Predictions of a model fitted to DFT for real and hypothetical materials (not simulated directly).

With ML-r2SCAN+U+rVV10 shifted to the HSE06 gap, we obtain for BaMgWF$_7$ in P2$_1$/c a direct absorption at 589 nm of 0.0 per μm.